Machine-learning estimates:

We ran ML-r²SCAN on the ReLaGe(112) surface (Pnma, orthorhombic) and found that its surface energy γ is 1.14 J m⁻².

We ran ML-HSE on Cr$_5$InSe$_8$ (F-43m, cubic) and found that its estimated band-gap energy is 0.06 eV.

When amorphous Zr91Hf6Ti3 oxide is calculated with ML-r2SCAN+rVV10 (remark: a learned potential made the glass), the density is 5.73 g/cm³.

When a single bismuth impurity atom in bcc Ca is calculated with ML-r²SCAN, the solution enthalpy referenced to the pure solute element is -1.90 eV.

When WYBaRbO$_6$ (P4/nmm, tetragonal) is calculated with ML-r²SCAN, the bulk elastic modulus is 143 GPa.

We ran ML-r2SCAN+rVV10 on K2NaTmZr2Te3Se4 (C2/c) and found that its total (electronic + ionic) dielectric constant is 19.9.

When the VIr/ZnO(000-1) metal-semiconductor junction is calculated with ML-r²SCAN, the interfacial energy is -0.53 J m⁻².

We ran an ML model of a learned potential on non-crystalline silicon magnesium oxide (Si$_{0.96}$Mg$_{0.04}$O$_{1.96}$) and found that its density is 2.19 g/cm³.

We ran ML-r²SCAN on Mg$_{24}$PN$_{15}$ (C2, monoclinic) (at 300 K) and found that its κ$_L$ (isotopically pure) is 6.8 W/mK.

When non-crystalline Ga$_2$GeAs is calculated with ML-r²SCAN (remark: a learned potential made the glass), the static relative permittivity is 20.0.

When In$_2$V$_2$Mg$_2$F$_9$ (C2/c, monoclinic) is calculated with ML-HSE, the estimated band-gap energy is 2.00 eV.

When the perovskite PdEuH$_3$(111) surface is calculated with ML-GGA-PBEsol, the surface energy γ is 0.95 J m⁻².

We ran ML-r2SCAN+rVV10 on a two-layer CrI$_3$ slab (remark: this method failed a lab check) and found that its W$_{sep}$ is 0.212 J m⁻².

When the Si$_2$GeN$_4$(010) surface (Pba2, orthorhombic) is calculated with ML-r2SCAN+rVV10, the E$_{vac}$ − E$_{VBM}$ is 6.38 eV.

When the Ta$_3$B$_2$C(100) surface (Cmmm, orthorhombic) is calculated with ML-r²SCAN, the electron work function is 4.25 eV.

When non-crystalline titanium silicon strontium oxide (Si/(Ti+Si+Sr) = 0.31, Sr/(Ti+Si+Sr) = 0.27) is calculated with ML-r²SCAN (remark: a learned potential made the glass), the energy of formation per atom is -3.14 eV per atom.

We ran ML-r2SCAN+rVV10 on Cl4 Fr1 I1 (C2/c, No. 15) and found that its estimated band-gap energy is 2.63 eV.

We ran ML-r²SCAN on the (001) surface of Zr8O3W (P-421m) and found that its electron work function is 3.12 eV.

When $\mathrm{Cl_{S}}$ in PdS (P4$_2$/m, tetragonal) is calculated with ML-DD-RSH-CAM (remark: further charges may be stable), the (0/1+) defect level above the top of the valence band is 0.73 eV.

When monolayer SnO on Zr(0001) is calculated with ML-r2SCAN+rVV10 with HSE06 band edges (remark: this method failed a lab check), the barrier height Φ$_{Bn}$ is 1.61 eV.

We ran ML-r2SCAN on a learned potential's paths on Ti vacancy diffusion in TiBe$_5$N$_4$ (R3m, rhombohedral) (ion charge: 3, path: the easiest) and found that its migration energy is 3.00 eV.

When the (110) surface of ZrPdPtZn (F-43m) is calculated with ML-GGA-PBEsol, the electron work function is 4.21 eV.

We ran ML-r²SCAN on amorphous Sc65Si22Y8Ti5 oxide (remark: a learned potential made the glass) and found that its energy of formation per atom is -3.45 eV per atom.

When Zr on S's site in Ga2TeS2 (Cc) (in the growth that favours it most) is calculated with ML-r2SCAN+rVV10 with HSE06 band edges (remark: further charges may be stable), the E$_{form}$ (E$_F$ at midgap) is 3.31 eV.

When the (101) surface of GdZrF7 (P21) is calculated with ML-r2SCAN+rVV10, the E$_{vac}$ − E$_{VBM}$ is 9.77 eV.

We ran ML-r2SCAN with hybrid band edges on amorphous Ta0.6Lu0.4O2.1 on 4H-SiC (remark: a learned potential made the glass; this method failed a lab check) and found that its barrier height for electrons going from 4H-SiC to Ta$_{0.6}$Lu$_{0.4}$O$_{2.1}$ is 0.36 eV.

When the CaLiK$_3$Cl$_6$(11-23) surface (R-3c, rhombohedral) (from the bulk band edges) is calculated with ML-HSE, the E$_{vac}$ − E$_{VBM}$ is 7.42 eV.

We ran ML-r²SCAN on non-crystalline AlSiLaON (24.5 at.% Al, 12.1 at.% Si, 5 at.% La, 38.6 at.% O and 19.9 at.% N) (remark: a learned potential made the glass) and found that its energy of formation per atom is -2.46 eV per atom.

We ran ML-DD-RSH-CAM with spin-orbit coupling on ZnBe2Te3 (Cc) and found that its estimated band-gap energy is 2.70 eV.

We ran ML-r2SCAN+rVV10 on non-crystalline Se-Te-In (13 at.% Te and 4 at.% In, balance Se) (remark: a learned potential made the glass) and found that its ΔE$_{form}$ is 0.05 eV per atom.

We ran ML-HSE on Ni$_3$Cr$_2$AlO$_9$ (P-1, triclinic) and found that its total (electronic + ionic) dielectric constant is 17.5.

When neutral $\mathrm{V_{Br}}$ in HoSeBr (Pmmn, orthorhombic) (Br-rich) is calculated with ML-r²SCAN, the E$_f$ is 4.34 eV.